Values estimated by a neural network for real and hypothetical materials.

ML-r²SCAN+rVV10 predicts that amorphous Sn16Sb7S60Se17 (remark: a learned potential made the glass) has a Young's modulus of 17.9 GPa.

ML-r²SCAN+rVV10 predicts that amorphous Mg78B13Si9 oxide (remark: a learned potential made the glass) has a Young's modulus of 115 GPa.

ML-r²SCAN+rVV10 gives amorphous Ta87La8Al5 oxide (remark: a learned potential made the glass) a Young's modulus of 89 GPa.

ML-r2SCAN predicts that non-crystalline tantalum-phosphorus-tellurium (29 at.% Ta, 19 at.% P and 52 at.% Te) (remark: a learned potential made the glass; the modulus is about 15% above a fully relaxed glass's) has a Young's modulus of 38.6 GPa.

ML-r²SCAN+rVV10 gives amorphous Al74Fe26 oxynitride with 18% N (remark: a learned potential made the glass) a Young's modulus of 155 GPa.

ML-r²SCAN+rVV10 gives non-crystalline P-Zr-Si-O (cation ratio P:Zr:Si = 69:18:13) (remark: a learned potential made the glass) a Young's modulus of 61 GPa.

ML-r2SCAN predicts that non-crystalline iron-tungsten-boron (57 at.% Fe, 2 at.% W and 41 at.% B) (remark: a learned potential made the glass; the modulus is about 15% above a fully relaxed glass's) has a Young's modulus of 232 GPa.

ML-r²SCAN+rVV10 gives amorphous P51Ge12Zr25Se12 (remark: a learned potential made the glass) a Young's modulus of 75 GPa.

ML-r²SCAN+rVV10 predicts that non-crystalline Zr-Bi-Te-Hf-O (cation ratio Zr:Bi:Te:Hf = 60:18:13:9) (remark: a learned potential made the glass) has a Young's modulus of 97 GPa.

ML-r²SCAN+rVV10 gives non-crystalline Si₃₄.₃B₄.₇Y₃.₉O₈.₆N₄₈.₆ (remark: a learned potential made the glass) a Young's modulus of 206 GPa.

ML-r²SCAN+rVV10 predicts that non-crystalline Ti-Ca-O (cation ratio Ti:Ca = 68:32) (remark: a learned potential made the glass) has a Young's modulus of 101 GPa.

ML-r²SCAN+rVV10 predicts that non-crystalline Zr₂₀.₆Sc₈.₁Ta₈.₁O₄₃N₂₀.₃ (remark: a learned potential made the glass) has a Young's modulus of 145 GPa.

ML-r²SCAN+rVV10 gives non-crystalline Zr₂₀.₄B₁₀.₈Sr₈.₈O₄₈.₆N₁₁.₄ (remark: a learned potential made the glass) a Young's modulus of 91 GPa.

ML-r²SCAN+rVV10 predicts that amorphous Zr74As18Y8 oxide (remark: a learned potential made the glass) has a Young's modulus of 121 GPa.

ML-r²SCAN+rVV10 gives non-crystalline (Hf₀.₄₇Ge₀.₄₂Zr₀.₁₁)O₂ (remark: a learned potential made the glass) a Young's modulus of 107 GPa.

ML-r²SCAN+rVV10 predicts that non-crystalline Ga-Hf-Sr-O (cation ratio Ga:Hf:Sr = 72:22:6) (remark: a learned potential made the glass) has a Young's modulus of 114 GPa.